Estimated by a model fitted to DFT

ML-predicted r²SCAN+rVV10 predicts that the rhombohedral MgPSe3(0001)/α-Li2O(111) interface has a work of interfacial separation of 0.31 J m⁻².
ML-predicted r²SCAN+rVV10 predicts that the nickel monoaluminide (110)/ruthenium dioxide (101) (rutile structure) interface (remark: this method has passed no lab check, and failed one on pairs that react) has a work of separation (WoS) of 2.96 J m⁻².
ML-predicted r²SCAN+rVV10 predicts that the hexagonal tantalum diboride (10-11)/tetragonal Ti5Te4(110) interface has a work of interfacial separation of 1.16 J m⁻².
ML-predicted r²SCAN+rVV10 predicts that the ilmenite-type calcium stannate (10-14)/cubic Li2AgSb(110) interface has a work of interfacial separation of 0.98 J m⁻².
ML-predicted r²SCAN+rVV10 predicts that the tetragonal Ta3B2(100)/cubic calcium sulfide (100) interface (remark: this method failed a lab check: work of separation) has a work of interfacial separation of 1.15 J m⁻².
ML-predicted r²SCAN+rVV10 predicts that the monoclinic Nb2Se3(10-1)/delafossite PtCoO2(0001) interface has a work of interfacial separation of 2.88 J m⁻².
ML-predicted r²SCAN+rVV10 gives the orthorhombic molybdenum trioxide (100)/tetragonal strontium molybdate (001) interface a work of interfacial separation of 0.53 J m⁻².
ML-predicted r²SCAN+rVV10 predicts that the NaCl-type indium monotelluride (100)/tetragonal palladium sulfide (110) interface (remark: this method failed a lab check: work of separation) has a work of interfacial separation of 0.76 J m⁻².
ML-predicted r²SCAN+rVV10 gives the ε-Ni3N(0001)/hexagonal beryllium oxide (10-10) interface (remark: this method failed a lab check: work of separation) a work of interfacial separation of 1.68 J m⁻².
ML-predicted r²SCAN+rVV10 predicts that the iron(110)/titanium dioxide (001) (anatase structure) interface (remark: this method failed a lab check: a work of adhesion's change between two substrates) has a work of separation (WoS) of 1.93 J m⁻².
ML-predicted r²SCAN+rVV10 gives the cubic niobium-tin(100)/B1 lanthanum bismuthide (100) interface a work of interfacial separation of 1.72 J m⁻².
ML-predicted r²SCAN+rVV10 gives Pm-3n V3Si(100) on I4/mcm Hf2Si(001) a work of interfacial separation of 4.41 J m⁻².
ML-predicted r²SCAN+rVV10 gives Immm Nb3B4(101) on P42/nmc ZrO2(101) (remark: this method failed a lab check: work of separation) a work of interfacial separation of 2.55 J m⁻².
ML-predicted r²SCAN+rVV10 predicts that Fm-3m Rb2Te(110) on Imma SiB3(010) has a work of interfacial separation of 1.21 J m⁻².
ML-predicted r²SCAN+rVV10 predicts that the B2 NdCd(100)/trigonal IrGe4(10-10) interface has a work of interfacial separation of 2.91 J m⁻².
ML-predicted r²SCAN+rVV10 predicts that P4/nmm HfSiS(001) on Fm-3m NbN(100) has a work of interfacial separation of 1.11 J m⁻².